Surrogate-model predictions

## Ta2Ni (110) (I4/mcm) on top of Fe2O3 (0001) (R-3c)
ML-r²SCAN+rVV10 results
remark: this method failed a lab check: work of separation
work of separation: 4.51 J/m²

## CoPt (101) (P4/mmm) on top of WTe2 (001) (Pmn2_1)
ML-r²SCAN+rVV10 results
work of separation: 1.21 J/m²

## MgPd (110) (Pm-3m) on top of Ag2SiO3 (011) (P2_12_12_1)
ML-r²SCAN+rVV10 results
remark: this method failed a lab check: work of separation
work of separation: 2.19 J/m²

## LaAsTe (001) (Pnma) on top of SrN6 (011) (Fddd)
ML-r²SCAN+rVV10 results
work of separation: 0.44 J/m²

## PrB6 (111) (Pm-3m) on top of AlTi4N3 (0001) (P6_3/mmc)
ML-r²SCAN+rVV10 results
work of separation: 4.04 J/m²

## YNi2 (100) (Fd-3m) on top of ZrO2 (110) (Fm-3m)
ML-r²SCAN+rVV10 results
remark: this method failed a lab check: work of separation
work of separation: 2.02 J/m²

## Cd (10-10) (P6_3/mmc) on top of NiSb (10-10) (P6_3/mmc)
ML-r²SCAN+rVV10 results
work of separation: 1.35 J/m²

## MgAu (100) (Pm-3m) on top of Hf2Si (211) (I4/mcm)
ML-r²SCAN+rVV10 results
work of separation: 2.84 J/m²

## P6/mmm LaCu2(10-11) on R-3m Sr2NBr(10-14)
ML-r²SCAN+rVV10 results
remark: this method failed a lab check: work of separation
work of separation: 1 J/m²

## P63/mmc Zr(0001) on P63/mmc ZrNi3(10-11)
ML-r²SCAN+rVV10 results
work of separation: 4.76 J/m²

## Fe (110)/YSi (111) (CrB structure) interface
ML-r²SCAN+rVV10 results
remark: this method has passed no lab check, and failed one on pairs that react
work of separation: 3.13 J/m²

## Ta (110) (Im-3m) on top of YAg (110) (Pm-3m)
ML-r²SCAN+rVV10 results
work of separation: 2.96 J/m²